| Formula | Space group | Method | Remark | Predicted energy gap including spin-orbit interaction [eV] |
|---|---|---|---|---|
| orthorhombic CaNa2PH | Cmcm | ML-DFT-HSE06 | - | 2.19 |
| tetragonal IrMnZrHf | P4mm | ML-DFT-r2SCAN | - | 0.00 |
| orthorhombic Sr2CaNa3Sb2As | Amm2 | ML-r2SCAN+rVV10 | - | 1.33 |
| Y4Hf3Ag4Pd4Au | F-43m | ML-DFT-r2SCAN | - | 0.00 |
| monoclinic MoTbO4F | P2_1/c | ML-DFT-HSE06 | 4f levels left out | 5.30 |
| Zr2Pt2Ga3 | C2/m | ML-DFT-r2SCAN | - | 0.00 |
| trigonal Mg2Au2Ca3As4 | P-3m1 | ML-DFT-r2SCAN | - | 0.03 |
| orthorhombic Sn8Cu3Zn3Sr4Ge2 | Amm2 | ML-DFT-r2SCAN | - | 0.00 |
| triclinic C16H32O4 | P-1 | ML-DFT-HSE06 | - | 6.95 |
| Sr5LaIn4O13 | P1 | ML-DFT-r2SCAN | - | 0.31 |
| tetragonal MoCaAs | I4mm | ML-DFT-HSE06 | - | 0.00 |
| rhombohedral In2Hf2N | R3m | ML-DFT-r2SCAN | - | 0.00 |